Machine-learning estimates, not calculations

| crystal | functional | remark | work of separation per unit area [J m-2] |
|---|---|---|---|
| P4/mbm V3B2(201) on Fm-3m NaBr(110) | ML-estimated r²SCAN+rVV10 | this method failed a lab check: work of separation | 0.9 |